{"formula": "La1 Ni12 Pt2 V1", "sg": "I4/mmm", "xc": "ML-r2SCAN", "largest site-resolved magnetic moment [μB]": 0.65}
{"formula": "Hf4MgCo4Cu3Ag3Rh", "sg": "R-3m", "xc": "ML-r2SCAN", "reflectance at the dip minimum [%]": 45.7}
{"formula": "O6 Sc1 Y3", "sg": "P21/m", "xc": "ML-r²SCAN shifted to the HSE06 gap", "zero-frequency electronic refractive index": 1.97}
{"formula": "Eu2 I1 P1", "sg": "R-3m", "xc": "ML-r²SCAN+U", "Weiss temperature θ_W [K]": 12}
{"formula": "CdSe0.9375S0.0625/InSb0.375P0.625 heterojunction on a (001) GaSb substrate", "xc": "ML-HSE06+SOC", "predicted band gap of InP0.625Sb0.375 [eV]": 0.500}
{"formula": "CdMn3Br8", "sg": "R-3m", "xc": "ML-r²SCAN+U+rVV10", "energy offset ΔE to the next same-spin valence band [eV]": 0.001}
{"formula": "Ag3 W3 Zr2", "sg": "P3", "xc": "ML-r2SCAN", "DOS at E_F [per eV per atom]": 0.495}
{"formula": "O48 Os1 Sb16 W7", "sg": "P1", "xc": "ML-r2SCAN", "volumetric mass density [g/cm³]": 6.85}